## amorphous Ta55Si45 oxynitride with 40% N
ML-DFT (r2SCAN) results
remark: a learned potential made the glass
predicted band gap including tail states: 2.35 eV